# Neural-network predictions for real and hypothetical materials

rhombohedral Ba3LuLaS6 (space group R-3c, #167) / ML-HSE06 / predicted E_g: 3.31 eV
orthorhombic Ba2Mn2Co4As5 (space group Cmmm, #65) / ML-HSE06 / predicted E_g: 0.00 eV
hexagonal K3Na3AlO4F (space group P63mc, #186) / ML-G0W0 with spin-orbit coupling / predicted E_g: 5.46 eV
cubic Ca2SnSe4 (space group Fd-3m, #227) / ML-DD-r2SCANH with spin-orbit coupling / predicted E_g: 1.03 eV
triclinic HfV3Si8C2S6 (space group P-1, #2) / ML-HSE06 with spin-orbit coupling / predicted E_g: 0.12 eV
tetragonal Cs2UCl5F (space group I4mm, #107) / ML-HSE06 / predicted E_g: 3.55 eV
monoclinic InCuW2O8 (space group P2/c, #13) / ML-HSE06 / predicted E_g: 1.89 eV
monoclinic Y2RhGe (space group P21/m, #11) / ML-HSE06 / predicted E_g: 0.00 eV
triclinic Sc2AlGaSi2O10 (space group P-1, #2) / ML-HSE06 / predicted E_g: 6.35 eV
orthorhombic CuSnAsS4 (space group Imma, #74) / ML-HSE06+D3 / predicted E_g: 0.70 eV
monoclinic SrLi2SnAs4O14 (space group C2/c, #15) / ML-HSE06 / predicted E_g: 5.01 eV
monoclinic Sr9Dy2Te6 (space group P21/c, #14) / ML-HSE06 (remark: 4f levels left out) / predicted E_g: 0.00 eV
cubic Ho2Si2O7 (space group Fd-3m, #227) / ML-HSE06 (remark: 4f levels left out) / predicted E_g: 6.56 eV
Ag2BaSiO4 (space group I-4) / ML-HSE06 / predicted E_g: 2.30 eV
monoclinic Cu3Si2SbSe4 (space group Cm, #8) / ML-HSE06 / predicted E_g: 0.77 eV
rhombohedral Sn2TeS (space group R-3m, #166) / ML-HSE06 / predicted E_g: 0.05 eV
monoclinic HfSr2Re4O12 (space group Pm, #6) / ML-HSE06 / predicted E_g: 2.22 eV
orthorhombic Sr3ScNb25O45 (space group Pbam, #55) / ML-HSE06 / predicted E_g: 0.81 eV
rhombohedral CeCoF6 (space group R-3m, #166) / ML-HSE06 / predicted E_g: 2.03 eV
hexagonal Na3Ta7O19 (space group P63/m, #176) / ML-HSE06 / predicted E_g: 4.46 eV
rhombohedral SrInTeI (space group R3m, #160) / ML-GW (G0W0@r2SCAN) / predicted E_g: 2.84 eV
tetragonal Ba2Mg3V4InO16 (space group I41/acd, #142) / ML-HSE06 / predicted E_g: 1.59 eV
trigonal HfSiTe (hafnium silicon telluride) (space group P-3m1, #164) / ML-HSE06 / predicted E_g: 0.00 eV
monoclinic BaMgGa4O8 (space group P21, #4) / an ML model of an optimally tuned hybrid with spin-orbit coupling / predicted E_g: 6.11 eV
tetragonal RbSrLaSe3 (space group P43212, #96) / ML-HSE06 / predicted E_g: 3.09 eV
W4O9 (space group C2/c) / ML-HSE06 / predicted E_g: 0.12 eV
Pb3SnTe4 (space group Cmmm) / ML-HSE06 / predicted E_g: 0.64 eV
Cs2Pd(BrO3)6 (space group R-3) / ML-HSE06 / predicted E_g: 3.52 eV
monoclinic Rb2Ga2SiTe3 (space group P21/c, #14) / ML-G0W0 with spin-orbit coupling / predicted E_g: 2.25 eV
monoclinic Rb3Na2Sc5Fe5Te15 (space group C2, #5) / ML-HSE06 / predicted E_g: 1.40 eV
monoclinic NaSrAcP2O8 (space group Cc, #9) / ML-HSE06 / predicted E_g: 6.89 eV
rhombohedral Y3PS3 (space group R3c, #161) / ML-DD-RSH-CAM with spin-orbit coupling / predicted E_g: 1.72 eV